formula; space group; functional; formation energy [eV per atom]
Hf3CaS6; I4_1/amd; ML-r2SCAN+rVV10; -1.89